Estimated by a model fitted to DFT

Q: What does ML-estimated r2SCAN+rVV10 give for Pm-3m BaMoO3(111) on Im-3m Na(110)?
A: The work of separation is 0.96 J/m².

Task: estimate the ML-estimated r2SCAN+rVV10 result for Cmcm YSi(010) on Fm-3m VN(100).
Answer: work of separation 1.87 J/m²

Task: estimate the ML-estimated r2SCAN+rVV10 result for P6₃/mmc Hf (0001) on top of P4/mmm MnIr (110).
Answer: work of separation 4.91 J/m²

Task: estimate the ML-estimated r2SCAN+rVV10 result for I4/mmm In(001) on Pm-3m SrHg(110).
Answer: work of separation 1.37 J/m²

Q: What does ML-estimated r2SCAN+rVV10 give for Fd3̄m ZrMo₂ (110) on top of P6₃/mmc Zn (0001)?
A: The work of separation is 3.32 J/m².

Task: estimate the ML-estimated r2SCAN+rVV10 result for I4/mcm CuAl₂ (110) on top of Pnma SrZrO₃ (010) (remark: this method failed a lab check: work of separation).
Answer: work of separation 1.64 J/m²

Q: What does ML-estimated r2SCAN+rVV10 give for Pm3̄m Cu₃Au (100) on top of Fm3̄m HfC (100)?
A: The work of separation is 2.64 J/m².

Task: estimate the ML-estimated r2SCAN+rVV10 result for Cmcm Hf3AlN(010) on R-3c Ni3C(01-12).
Answer: work of separation 5.5 J/m²

Task: estimate the ML-estimated r2SCAN+rVV10 result for Pnma PtGe (001) on top of F4̄3m AlAs (100) (remark: this method failed a lab check: work of separation).
Answer: work of separation 1.88 J/m²

Q: What does ML-estimated r2SCAN+rVV10 give for I4/mmm Bi2O2Te(112) on Fd-3m Ge(100)?
A: The work of separation is 0.93 J/m².

Task: estimate the ML-estimated r2SCAN+rVV10 result for Pm-3m NdHg(111) on R-3m NaHoS2(10-14) (remark: this method failed a lab check: work of separation).
Answer: work of separation 1.19 J/m²

Task: estimate the ML-estimated r2SCAN+rVV10 result for Ni (001) in contact with fluorite-type CeO₂ (111) (remark: this method failed a lab check: a work of adhesion's change between two substrates).
Answer: work of separation 2.04 J/m²

Q: What does ML-estimated r2SCAN+rVV10 give for Cmmm CdUO₄ (010) on top of R3̄c AlF₃ (011̄2)?
A: The work of separation is 0.66 J/m².

Q: What does ML-estimated r2SCAN+rVV10 give for Pnnm FeAs₂ (101) on top of Fm3̄m CrN (100)?
A: The work of separation is 1.42 J/m².

Task: estimate the ML-estimated r2SCAN+rVV10 result for Fm3̄m BaO (100) on top of Cm InGa₃N₄ (010) [wurtzite (11-20)].
Answer: work of separation 1.7 J/m²

Task: estimate the ML-estimated r2SCAN+rVV10 result for Sn (100) in contact with scheelite-type CaMoO₄ (001) (remark: this method failed a lab check: a work of adhesion's change between two substrates).
Answer: work of separation 0.33 J/m²